Formula  Space group  Functional  Energy of the lowest plasmon mode [eV]
Y3Ga2Sn2  Immm  ML-r2SCAN  13.6
Hf2PdAl3  P6mm  ML-r2SCAN  17.2
I2RuAgN  P4/mmm, #123  ML-r2SCAN  7.3
Y5BiP4  R-3m, #166  ML-r2SCAN  16.1
LaMgCuAg  F-43m, #216  ML-r2SCAN  11.4
Sr2NiZn4Ga3  P4/mmm, #123  ML-r2SCAN  12.5
CoMnSe3  P6322, #182  ML-r2SCAN+rVV10  20.7
Sm2Rh2Pt3  I213  ML-r2SCAN  11.7
BaYInAgAu  P4/mmm, #123  ML-r2SCAN  10.2
La6SiSe2S3  C2/m, #12  ML-r2SCAN+rVV10  11.9
ScHf2Mg7  Immm, #71  ML-r2SCAN  12.3
Mg6Zn2N  Fm-3m, #225  ML-r2SCAN  11.7
Hf2TaPd5  Pbam  ML-r2SCAN  11.6
AgZrFe2Bi2  I4mm, #107  ML-r2SCAN  15.1
La5Co2  C2/c, #15  ML-r2SCAN  10.8
HfCu2  P6/mmm, #191  ML-r2SCAN  15.0
TmIr2SiGe  I4mm, #107  ML-r2SCAN  18.1
CaRh2In9  P6/mmm, #191  ML-r2SCAN  12.1
ZrAgZn11  C2/m  ML-r2SCAN  12.6
Ta3Au4  I4/mmm, #139  ML-r2SCAN  13.1
La5IrSn2  Pbam, #55  ML-r2SCAN  11.9
Y8PS3Se3  R-3m, #166  ML-r2SCAN+rVV10  16.4
Ca3ScRh8  R3m, #160  ML-r2SCAN  9.3
Sr2Ti4MoC11  P4mm, #99  ML-r2SCAN  13.4